Rough figures, taken from calculations and perturbed at random.

Entry for Be in place of Ge or Si at the interface of Ge on Si(001) (1.69×10¹⁴ per cm²): approximate r2SCAN meta-GGA energy change on moving the impurity from bulk germanium to the interface = about 0.2 eV.
Note on a substitutional Bi impurity (As or P site) at the In0.5Ga0.5P/GaAs(001) interface (2D concentration of 1.56×10¹⁴ atoms per cm²): energy of segregation to the interface from within In0.5Ga0.5P with approximate r2SCAN meta-GGA is about -0.16 eV.
Checked the approximate HSE06 hybrid DFT energy of segregation to the interface from within Si0.5Ge0.5 for the Si0.5Ge0.5/Si(001) heterostructure with an interfacial Ge or Si atom replaced by Pb (2D concentration of 1.69×10¹⁴ atoms per cm²) (remark: the alloy is an ordered stand-in) and got 0.0 eV.
Q: What is the approximate HSE06 hybrid DFT energy of segregation to the interface from within GaAs for C in place of As at the interface of Al0.25Ga0.75As on GaAs(001) (1.56×10¹⁴ per cm²)? A: -0.09 eV.
In approximate r2SCAN meta-GGA, the energy of segregation to the interface from within GaAs associated with a substitutional Mn impurity (Ga or In site) at the In0.5Ga0.5P/GaAs(001) interface (2D concentration of 1.56×10¹⁴ atoms per cm²) is about -0.15 eV.
This section concerns N substituting for Ge or Si at the interface of Ge grown on Si0.25Ge0.75(001) (2D concentration of 0.79×10¹⁴ atoms per cm²) (remark: another sort of site lies lower; the alloy is an ordered stand-in), whose energy of segregation to the interface from within Si0.25Ge0.75 in approximate r2SCAN meta-GGA is -0.09 eV.
The energy of segregation to the interface from within In0.5Ga0.5As for the In0.5Al0.5As/In0.5Ga0.5As(001) heterostructure with an interfacial As atom replaced by Te (2D concentration of 0.72×10¹⁴ atoms per cm²), according to approximate r2SCAN meta-GGA, is about 0.04 eV.
Based on approximate r2SCAN meta-GGA, the energy of segregation to the interface from within Si0.75Ge0.25 for Br as an interstitial at the interface of Si0.75Ge0.25 on Si(001) (1.69×10¹⁴ per cm²) (remark: the alloy is an ordered stand-in) is estimated at about -0.01 eV.
Evaluating the energy of segregation to the interface from within Si0.75Ge0.25 for the Si0.75Ge0.25/Si(001) heterostructure with an interfacial Ge or Si atom replaced by B (2D concentration of 1.69×10¹⁴ atoms per cm²) (remark: the alloy is an ordered stand-in) with approximate r2SCAN meta-GGA gives about 0.03 eV.
Modelling Cu as an interstitial at the interface of GaAs on Ge(001) (1.55×10¹⁴ per cm²) (remark: another sort of site lies lower) with approximate r2SCAN meta-GGA, one finds that the energy of segregation to the interface from within GaAs is about -0.35 eV.
Note on Pb in place of Ge or Si at the interface of Ge on Si(111) (1.95×10¹⁴ per cm²): energy change on moving the impurity from bulk silicon to the interface with approximate r2SCAN meta-GGA is about -0.08 eV.
